About these data: all values are estimated by a machine-learned model of the named method and are neither calculated nor measured. Some random noise has been added.

The predicted separation energy per unit area (after relaxation, impurity kept on the side that minimizes the energy) for an overlayer of Rh(111) on MgO(110) with 2.4 atoms of H per square nanometre at the buried interface (remark: this method failed a lab check: a work of adhesion's change between two substrates), using estimated r2SCAN+rVV10, is about 2.1 J/m2.
The relaxed work of separation obtained with estimated r2SCAN for a film of Pb(001) on TaN-terminated ε-TaN-structured TaN(11-21) with C at a dose of 9.5e14 cm^-2 at the interface (remark: not checked against measurements) is 0.9 J/m2.
Method: estimated r2SCAN+rVV10; property: relaxed adhesion energy (work per area to split the interface, minimized over which surface keeps the impurity); structure: Pt(111) on α-cristobalite-structured SiO2(001) with Mg at 0.75 monolayer coverage where the two meet (remark: this method failed a lab check: a work of adhesion's change between two substrates); value: 2.49 J/m2.
Q: What is the estimated r2SCAN+rVV10 relaxed separation energy per unit area for Mo(110) on Mo-terminated SrMoO3(001) with O at 6.4 atoms per nm² between them (remark: this method has passed no lab check, and failed one on pairs that react)? A: 1.6 J/m2.
If estimated r2SCAN+rVV10 is used for the Ni(001)-on-TiN(001) interface carrying 7.5 atoms of Mn per square nanometre (remark: this method has passed no lab check, and failed one on pairs that react), the resulting relaxed separation energy per unit area is 3.3 J/m2.
Our estimated r2SCAN+rVV10 estimate of the film-substrate work of separation (including relaxation, with the impurity remaining on the surface where it is more stable) for W(110) on Pd2Si(10-11) with 8.2 atoms of S per square nanometre trapped beneath the film (remark: this method has passed no lab check, and failed one on pairs that react) is 0.8 J/m2.
For PdCoO2(01-12) coated with Fe(110), with C at 0.73 monolayer coverage at the boundary (remark: this method has passed no lab check, and failed one on pairs that react), the relaxed separation work expected from estimated r2SCAN+rVV10 is about 2.1 J/m2.
If estimated r2SCAN+rVV10 is used for Ba(110) on Sc2O3(110) with 1.12 ML of O where the two meet (remark: this method failed a lab check: a work of adhesion's change between two substrates), the resulting relaxed work of separation is 0.9 J/m2.
The short answer is that the estimated r2SCAN+rVV10 relaxed separation energy per unit area for In(101) on B-terminated VB2(0001) with 0.57 ML of P where the two meet (remark: this method has passed no lab check, and failed one on pairs that react) is 1.4 J/m2.
The table lists the estimated r2SCAN work of separation for a film of W(110) on Sc2O3(110) with a sheet density of 1.2e15 F atoms per cm² at the interface (remark: not checked against measurements) as about 0.7 J/m2.
For Ta(110) on baddeleyite-structured HfO2(-111) with 5.7 atoms of N per square nanometre trapped beneath the film (remark: not checked against measurements), the work of separation after relaxation at the estimated r2SCAN level of theory is about 1.0 J/m2.
